Estimated by a model fitted to DFT

Compound & Theory & Remark & Work of separation per unit area [J/m²] \\
\hline
Co₂AlSi₂(0001) on PbTe(100) & ML-r2SCAN+rVV10 & this method failed a lab check: work of separation & 0.8 \\